ML-r2SCAN predicts that a (0001)-oriented surface of Mn2Co6Ga in R-3m has a vacuum work function of 4.54 eV. ML-HSE06 with spin–orbit coupling gives the In0.3125Ga0.6875As0.3125Sb0.6875/AlGaSb (Al fraction 0.625) heterojunction (substrate: AlSb(001)) (remark: this method failed a lab check) a band offset VBM(In0.3125Ga0.6875As0.3125Sb0.6875) − VBM(Al0.625Ga0.375Sb) of 0.20 eV. ML-r2SCAN+rVV10 gives NaCl(100)/Bi2Se3O10(100) (remark: this method failed a lab check) an ideal work of separation of 0.28 J m-2. ML-r2SCAN+rVV10 predicts that Na2PtSe6 in P-4m2 (remark: without LO-TO splitting) has a top zone-centre optical mode of 252 cm⁻¹. ML-r2SCAN+rVV10 gives SrMg2N2(0001)/FePt(101) (remark: this method failed a lab check) an ideal work of separation of 1.98 J m-2. ML-r2SCAN predicts that the Os/CdZnTe2(001) contact has an interface energy per unit area of 2.11 J m-2. ML-r2SCAN predicts that a (111)-oriented surface of Fr2CaBr4 in Pbam has a surface formation energy of 0.16 J m-2. ML-PBEsol predicts that the (10-12) surface of SrPt6Ga4 in P-6m2 has a vacuum work function of 4.22 eV. ML-DD-RSH-CAM predicts that the point defect V_N in SrSiN2 in Cmce (remark: further charges may be stable) has an acceptor level (-/0) above Ev of 3.89 eV. ML-r2SCAN+rVV10 with HSE06 band edges predicts that the point defect Se_i in diphosphorus triselenide in C2/m (in the growth that favours it most) (remark: further charges may be stable) has an energy of defect formation with the Fermi level at the gap centre of 1.29 eV. ML-r2SCAN+rVV10 with HSE06 band edges gives a Sb(0001) contact to 1L BiOBr (remark: this method failed a lab check) an Ec − EF at the interface of -0.19 eV. ML-r2SCAN+rVV10 gives Ba3Sb6S8O4 in P21/c an electron effective mass m* of 0.81 m_e. ML-HSE06 gives Fr3InO3 in P-1 a ΔEf of -1.24 eV per atom. ML-r2SCAN predicts that melt-quenched amorphous Y2O3–Ta2O5 (68 mol% Y2O3, 32 mol% Ta2O5) (remark: a learned potential made the glass) has an energy of formation of -3.38 eV per atom. ML-HSEsol gives LiB2H7 in C2 a ΔEf of -0.23 eV per atom. ML-r2SCAN gives the (112) surface of Ba2RhAu in Immm a surface formation energy of 0.47 J m-2. ML-r2SCAN+rVV10 predicts that bilayer TaNi2Te3 (remark: this method failed a lab check) has a W_sep of 0.354 J m-2. an ML model of the study of a defect (r2SCAN, against HSE06's band edges) predicts that the point defect H_i in CdBe2Se3 in Fdd2 (remark: further charges may be stable) has a defect formation energy at mid-gap under the most favorable growth conditions of 2.03 eV. ML-r2SCAN with HSE06 band edges gives the point defect Cl_O in BaAgP3O9 in P212121 (in the growth that favours it most) (remark: further charges may be stable) an energy of defect formation with the Fermi level at the gap centre of 2.37 eV. ML-r2SCAN gives a neutral P vacancy in LiCdP3S9 in P-1 (P-rich) an energy of formation of 2.39 eV. ML-r2SCAN gives a (01-18)-oriented surface of Cs2ZnCdTeSeS2 in R3m a surface formation energy of 0.20 J m-2. ML-r2SCAN gives a (001)-oriented surface of MgRh2PdB in P4/mmm a vacuum work function of 4.39 eV. ML-r2SCAN+rVV10 predicts that an Ag(111) contact to 1L MoTe2 has a work of separation without relaxation of 0.78 J m-2. ML-r2SCAN gives a neutral La vacancy in La2Si2O7 in P21/c (La-rich) an energy of formation of 14.62 eV. ML-r2SCAN predicts that amorphous SiO2/HfO2 with an oxide layer of 75% Sr and 25% Sc (remark: a learned potential made the glass; this method failed a lab check; the HfO2 is largely crystalline) has a shift in threshold voltage of -0.958 V. ML-r2SCAN gives Al/Co site exchange in cobalt aluminide in P213 (charge: 0) a formation energy of a pair of neighbouring anti-site defects of 1.59 eV. ML-r2SCAN gives Cs2Pd2Hg in P-3m1 a bulk resistivity at room temperature of 33.8 μΩ-cm. ML-r2SCAN gives Cu4Pt3Rh3 in P21/m a bulk modulus K of 225 GPa. ML-r2SCAN with HSE06 band edges gives the point defect C_O in AgCuO in I4/mmm (remark: further charges may be stable) an acceptor level (-/0) above Ev of 1.03 eV. ML-r2SCAN+rVV10 gives cadmium bromide in R-3m an electron effective mass m* of 0.31 m_e. ML-r2SCAN with HSE06 band edges predicts that the point defect La_Ba in BaBiBS4 in C2/m (in the growth that favours it most) (remark: further charges may be stable) has an energy of defect formation with the Fermi level at the gap centre of 0.04 eV. ML-r2SCAN+rVV10 with HSE06 band edges gives Fe3Al(111) deposited on CaMg2Bi2(0001) (remark: this method failed a lab check) an Ec − EF at the interface of 0.45 eV.